Approximate values: calculated results with some random noise added.

As for a bilayer with WTe₂ on top of W₀.₅Mo₀.₅Te₂, the conduction band step from Mo₀.₅W₀.₅Te₂ to WTe₂ with approximate r2SCAN+rVV10 with HSE06 band edges comes out at -0.15 eV.
Within approximate r2SCAN+rVV10 with HSE06 band edges, the conduction band step from MoTe₂ to BiOBr for BiOBr on MoTe2 comes to about -0.8 eV.
If approximate r2SCAN+rVV10 with HSE06 band edges is used for a bilayer with LaOBr on top of BiTeCl, the resulting conduction band step from BiTeCl to LaOBr is 3.6 eV.
With approximate r2SCAN+rVV10 with HSE06 band edges, the conduction band step from SnS₂ to BiOCl for BiOCl on SnS2 is 0.46 eV.
Approximate r2SCAN+rVV10 with HSE06 band edges | a bilayer with BN on top of W₀.₅Mo₀.₅Se₂ | conduction band step from Mo₀.₅W₀.₅Se₂ to BN | 2.32 eV
In approximate r2SCAN+rVV10 with HSE06 band edges, the conduction band step from SrFI to PbO associated with a bilayer with PbO on top of SrFI is about 0.17 eV.
The conduction band step from MoS₂ to CaFI that approximate r2SCAN+rVV10 with HSE06 band edges assigns to a bilayer with CaFI on top of MoS₂ is 2.29 eV.
With the approximate r2SCAN+rVV10 with HSE06 band edges functional, the conduction band step from Sb₂Te₃ to SnS for SnS on Sb2Te3 works out to 1.2 eV.
The approximate r2SCAN+rVV10 with HSE06 band edges result for the conduction band step from MoTe₂ to In₂Se₃-oct of In2Se3-oct on MoTe2 (remark: unreliable, as it has next to no gap) is about -1.14 eV.
Modelling GaS on ZrNBr with approximate r2SCAN+rVV10 with HSE06 band edges, one finds that the conduction band step from ZrNBr to GaS is about 0.85 eV.
As for a bilayer with Bi₂Te₃ on top of SnS₂, the conduction band step from SnS₂ to Bi₂Te₃ with approximate r2SCAN+rVV10 with HSE06 band edges comes out at -0.05 eV.
We report the approximate r2SCAN+rVV10 with HSE06 band edges conduction band step from ZrS₂ to HfSe₃ for a bilayer with HfSe₃ on top of ZrS₂ as about 0.80 eV.
Result for a bilayer with PtSSe on top of W₀.₇₅Mo₀.₂₅Se₂, approximate r2SCAN+rVV10 with HSE06 band edges level, conduction band step from Mo₀.₂₅W₀.₇₅Se₂ to PtSSe: -0.2 eV.
The approximate r2SCAN+rVV10 with HSE06 band edges prediction for the conduction band step from MoSe₂ to MoSTe of a bilayer with MoSTe on top of MoSe₂ is 0.34 eV.
Q: What is the approximate r2SCAN+rVV10 with HSE06 band edges conduction band step from MoSi₂N₄ to InSe for a bilayer with InSe on top of MoSi₂N₄? A: -0.62 eV.
The approximate r2SCAN+rVV10 with HSE06 band edges functional places the conduction band step from Mo₀.₂₅W₀.₇₅Se₂ to WTeSe for WTeSe on Mo0.25W0.75Se2 at about 0.1 eV.
The approximate r2SCAN+rVV10 with HSE06 band edges number for the conduction band step from SnS₂ to WSi₂N₄ of a bilayer with WSi₂N₄ on top of SnS₂ is about 1.98 eV.
